Predictions of a model fitted to DFT for materials that may not exist (not first-principles results).

ML-r2SCAN with spin–orbit coupling predicts that rhombohedral Cs3K3Ag6P4 (space group No. 146) has a valence spin splitting of 0.26 meV.

ML-r2SCAN with spin–orbit coupling gives Ba3La4Mg9As12 (space group P63/mmc) a valence spin splitting of 0.00 meV.

ML-r2SCAN with spin–orbit coupling predicts that monoclinic Tl2Y2TeS6 (space group No. 12) has a valence spin splitting of 0.00 meV.

ML-r2SCAN with spin–orbit coupling predicts that orthorhombic TaBr2F2 (space group No. 71) has a valence spin splitting of 0.00 meV.